# Values estimated by a neural network for known or invented materials

We ran ML-DFT-r2SCAN on InSc5N5 (No. 123) and found that its bulk modulus is 162 GPa.

When the (2-1-15) surface of MnBr2 (P-3) is calculated with ML-r2SCAN+rVV10, the valence band maximum below the vacuum level is 6.57 eV.

When CsNbTa2O8 (11-2) (No. 12) (from the bulk band edges) is calculated with ML-DFT-HSE06, the valence band maximum below the vacuum level is 8.30 eV.

When BaCoGa3 (Pm-3m) is calculated with ML-DFT-r2SCAN, the bulk modulus is 71 GPa.

When a H_i center in ordered Sn0.75Ge0.25O2 (No. 71) is calculated with an ML model of the study of a defect (r2SCAN, against HSE06's band edges) (remark: further charges may be stable), the mid-gap defect formation energy in the most favourable chemical-potential limit is -0.49 eV.

When LaInO3 (100) covered by TiCoSb (110) is calculated with ML-r2SCAN+rVV10 (remark: this method failed a lab check), the work of separation is 2.57 J/m^2.

We ran ML-DFT-r2SCAN on RhPbAgF6 (No. 102) and found that its hole effective mass m_p* is 10.9 mₑ.

When Au6H15SBi (No. 159) is calculated with ML-r2SCAN+rVV10, the hole effective mass m_p* is 0.71 mₑ.